Rough figures, taken from calculations and perturbed at random

At the approximate HSE06 level, the Al_Sc-H_i complex in C-type Sc2O3 shows an equilibrium binding energy at the host's own trapped hole's level of -0.44 eV.
According to approximate HSE06, Si on Zr's site next to Ti on Zr's site in monoclinic ZrO2 (P21/c) (remark: the host may rearrange around Si_Zr–Ti_Zr(+3); the host may rearrange around Ti_Zr(+2)) has a binding energy associated with Si_Zr(+1) + Ti_Zr(+2) → Si_Zr–Ti_Zr(+3) of 0.36 eV.